| formula | space group | case | theory | result |
|---|---|---|---|---|
| Zr4GaC3 | P63/mmc | - | ML-DFT-PBEsol | bulk resistivity at room temperature 24.5 μΩ·cm |
| Li<sub>3</sub>SbS<sub>4</sub> | I-42m, #121 | Li diffusion via vacancies, ion charge: 1, path: the easiest | ML-r2SCAN on a learned potential's paths | migration energy ΔE<sub>m</sub> 0.52 eV |